Estimated by a model fitted to DFT

Task: estimate the ML-predicted r²SCAN+rVV10 result for the Be(10-11)/CoB(210) interface.
Answer: W_sep 4.1 J m⁻²

Task: estimate the ML-predicted r²SCAN+rVV10 result for P-6m2 LiPd(0001) on Pm-3m SmRh(110).
Answer: W_sep 2.85 J m⁻²

Task: estimate the ML-predicted r²SCAN+rVV10 result for Pmc21 AlGaN2(100) [wurtzite (11-20)] on Pbcm TlF(100).
Answer: W_sep 0.58 J m⁻²

Q: What does ML-predicted r²SCAN+rVV10 give for the Co2MnSn(100)/SrF2(111) interface (remark: this method failed a lab check: work of separation)?
A: The W_sep is 0.84 J m⁻².

Q: What does ML-predicted r²SCAN+rVV10 give for the Ti6Ge5(010)/Li(100) interface?
A: The W_sep is 1.88 J m⁻².

Q: What does ML-predicted r²SCAN+rVV10 give for Pm-3m NdZn(111) on Pnma BaSi2O5(100) (remark: this method failed a lab check: work of separation)?
A: The W_sep is 1 J m⁻².

Task: estimate the ML-predicted r²SCAN+rVV10 result for the W2C(101)/TiAl(101) interface (remark: this method has passed no lab check, and failed one on pairs that react).
Answer: W_sep 4.41 J m⁻²

Q: What does ML-predicted r²SCAN+rVV10 give for the TiAl3(101)/Mn2Au(001) interface?
A: The W_sep is 3.3 J m⁻².

Task: estimate the ML-predicted r²SCAN+rVV10 result for Pm-3m BaNbO3(111) on P63/mmc Ru(0001).
Answer: W_sep 3.58 J m⁻²

Task: estimate the ML-predicted r²SCAN+rVV10 result for the CrO2(110)/V3Sn(110) interface.
Answer: W_sep 4.9 J m⁻²

Q: What does ML-predicted r²SCAN+rVV10 give for the Bi2Ti4O11(20-1)/GaSe(0001) [P6_3/mmc] interface?
A: The W_sep is 0.22 J m⁻².

Task: estimate the ML-predicted r²SCAN+rVV10 result for P-4m2 AlInP2(112) [zincblende (110)] on Cmcm Sr2Ta2O7(010).
Answer: W_sep 1.06 J m⁻²

Task: estimate the ML-predicted r²SCAN+rVV10 result for the ZrC(100)/Ta5Si3(110) interface.
Answer: W_sep 3.06 J m⁻²

Task: estimate the ML-predicted r²SCAN+rVV10 result for the Cu3VS4(110)/Ho2O3(110) interface.
Answer: W_sep 1.01 J m⁻²

Q: What does ML-predicted r²SCAN+rVV10 give for the ThIr5(11-21)/Mo5Si3(110) interface?
A: The W_sep is 4.72 J m⁻².

Task: estimate the ML-predicted r²SCAN+rVV10 result for the RhSi(111)/Zr(0001) interface.
Answer: W_sep 4.73 J m⁻²

Q: What does ML-predicted r²SCAN+rVV10 give for P6/mmm LaZn5(10-10) on Fmmm Cs2P3(001) (remark: this method failed a lab check: work of separation)?
A: The W_sep is 0.3 J m⁻².

Q: What does ML-predicted r²SCAN+rVV10 give for the ZrSi2(010)/Yb(100) interface?
A: The W_sep is 2.85 J m⁻².

Task: estimate the ML-predicted r²SCAN+rVV10 result for the ThP(100)/ZnSb(010) interface (remark: this method failed a lab check: work of separation).
Answer: W_sep 0.98 J m⁻²

Q: What does ML-predicted r²SCAN+rVV10 give for the Ta2C(0001)/CoSn2(100) interface?
A: The W_sep is 3.15 J m⁻².

Q: What does ML-predicted r²SCAN+rVV10 give for the Mo2B(001)/As2Te3(001) interface (remark: this method failed a lab check: work of separation)?
A: The W_sep is 3.36 J m⁻².

Task: estimate the ML-predicted r²SCAN+rVV10 result for the CdCN2(01-12)/MgSc2S4(110) interface.
Answer: W_sep 0.58 J m⁻²

Task: estimate the ML-predicted r²SCAN+rVV10 result for Cmcm NiB(111) on I41/amd WB(001).
Answer: W_sep 3.76 J m⁻²

Q: What does ML-predicted r²SCAN+rVV10 give for P42/nmc Nb4O5(100) on Fm-3m ZrN(100)?
A: The W_sep is 3.2 J m⁻².

Task: estimate the ML-predicted r²SCAN+rVV10 result for the Au(111)/SiO2(001) [P4_12_12] interface (remark: this method failed a lab check: work of separation).
Answer: W_sep 0.99 J m⁻²

Q: What does ML-predicted r²SCAN+rVV10 give for the MnSb(10-10)/LiTl(110) interface?
A: The W_sep is 1.13 J m⁻².

Q: What does ML-predicted r²SCAN+rVV10 give for Pm-3m SmRh(110) on I4/mmm In(110)?
A: The W_sep is 1.95 J m⁻².

Task: estimate the ML-predicted r²SCAN+rVV10 result for Tl(0001) on Pd2Si(10−11) (Fe2P structure) (remark: this method has passed no lab check, and failed one on pairs that react).
Answer: W_sep 1.59 J m⁻²

Task: estimate the ML-predicted r²SCAN+rVV10 result for the Mg(10-10)/HfRu(100) interface.
Answer: W_sep 3.58 J m⁻²

Task: estimate the ML-predicted r²SCAN+rVV10 result for the SrO2(001)/Hf2N2S(01-11) interface.
Answer: W_sep 0.92 J m⁻²

Q: What does ML-predicted r²SCAN+rVV10 give for the AlAs(110)/Li3NbO4(110) interface?
A: The W_sep is 0.84 J m⁻².

Q: What does ML-predicted r²SCAN+rVV10 give for the Mo2N(100)/W(110) interface (remark: this method has passed no lab check, and failed one on pairs that react)?
A: The W_sep is 4.47 J m⁻².